Task: estimate the ML-r2SCAN result for GaMnZnAs₂(001) surface [I-4m2].
Answer: electron work function 4.62 eV

Q: What does ML-r2SCAN with HSE06 band edges give for AuCu/Si(110), with Mo segregation (remark: this method failed a lab check)?
A: The ΦBn is 0.60 eV.

Task: estimate the ML-r2SCAN result for Er₂S₃ [R-3c].
Answer: high-frequency relative permittivity 5.67

Task: estimate the ML-r2SCAN with hybrid band edges result for the 4H-SiC–a-Mg₀.₈Sc₀.₂O₀.₉₄N₀.₁ interface (remark: a learned potential made the glass; this method failed a lab check).
Answer: conduction-edge offset (Mg₀.₈Sc₀.₂O₀.₉₄N₀.₁ relative to 4H-SiC) -0.20 eV

Q: What does ML-r2SCAN give for antiperovskite Sc₃SnC(210) surface?
A: The electron work function is 3.33 eV.

Task: estimate the ML-r2SCAN result for the Sc₃La/a-SiO₂ interface (remark: a learned potential made the glass).
Answer: rigid work of separation 3.54 J m-2

Task: estimate the ML-r2SCAN+rVV10 result for amorphous Si37Ge63 (remark: a learned potential made the glass).
Answer: Young's modulus (Y) 92 GPa

Q: What does ML-r2SCAN give for MgGe₂B₂O₈ [P-1]?
A: The total (electronic + ionic) dielectric constant is 9.3.